Machine-learning estimates, not calculations

{"formula": "Hf0.5Zr0.5O2 in hafnia's polar orthorhombic form, with Hf and Zr in alternate (001) planes", "case": "W replacing a Hf atom paired with the Zr vacancy", "xc": "ML-estimated HSE06", "remark": "shallow levels aren't counted", "position of the -4/-5 level above the VBM [eV]": 5.27}
{"formula": "zinc-blende InP", "case": "N substituting for P next to substitutional Mo on the In site", "xc": "ML-HSE06", "remark": "shallow levels aren't counted", "ε(+2/+1) − E_V [eV]": 0.26}
{"formula": "monoclinic ZrO2", "case": "P at a Zr site next to a Sc atom occupying a Zr site", "xc": "surrogate HSE06", "remark": "shallow levels aren't counted", "0/-2 thermodynamic level (from VBM) [eV]": 4.28}
{"formula": "β-Ga2O3", "case": "Cl on O's site next to W on Ga's site", "xc": "estimated HSE06", "remark": "shallow levels aren't counted", "transition level above valence band (+4/+3) [eV]": 1.45}